According to ML-r2SCAN with HSE06's shift, Si₂₁As₁₉Se₅₀S₁₀ glass (remark: a learned potential made the glass; this method failed a lab check) has a predicted Eg (Tauc) of 2.06 eV.